{"formula": "V3Co9Sn3Ru5 intermetallic", "sg": "#36", "case": "(100) surface plane", "xc": "ML-r²SCAN", "surface energy [J/m2]": 1.9}
{"formula": "In2ZrI6 (indium zirconium iodide)", "sg": "#148", "case": "(01-12) surface plane", "xc": "ML-r²SCAN+D4", "surface energy [J/m2]": 0.1}